ordered In0.5Al0.5N (010) surface (Pmc2_1, no. 26), from the bulk band edges by ML-hybrid DFT (HSE06) => ionisation energy 5.86 eV
Ca4GeN4 (-113) surface (P-1, no. 2), from the bulk band edges by ML-hybrid DFT (HSE06) => ionisation energy 3.55 eV
FrLiCdO2 (10-1) surface (C2/m, no. 12), from the bulk band edges by ML-hybrid DFT (HSE06) => ionisation energy 4.17 eV
BaCuAs (10-11) surface (P6_3/mmc, no. 194), from the bulk band edges by ML-DFT (r2SCAN) => ionisation energy 2.14 eV
Ca2PdO4 (100) surface (Pbam, no. 55), from the bulk band edges by ML-hybrid DFT (HSE06) => ionisation energy 6.05 eV
Tb2CdGe4O12 (P-1), (110) surface, from the bulk band edges by ML-hybrid DFT (HSE06) (remark: 4f levels left out) => ionisation energy 8.30 eV
strontium magnesium pyrophosphate (110) surface (P-1, no. 2), from the bulk band edges by ML-hybrid DFT (HSE06) => ionisation energy 8.42 eV
BaCuBSe3 (100) surface (C2/m, no. 12), from the bulk band edges by ML-r2SCAN+rVV10 => ionisation energy 4.46 eV
strontium phosphide (0001) surface (P-3m1, no. 164), from the bulk band edges by ML-hybrid DFT (HSE06) => ionisation energy 2.67 eV
Zn2Ti3O8 (001) surface (C2/c, no. 15), from the bulk band edges by ML-DFT (r2SCAN) => ionisation energy 7.22 eV
KNaScInO4 (R3m), (11-20) surface, from the bulk band edges by ML-DFT (r2SCAN) => ionisation energy 4.79 eV
CoTi2O2(PO4)2 (100) surface (P2_1/c, no. 14), from the bulk band edges by ML-r2SCAN+U => ionisation energy 8.14 eV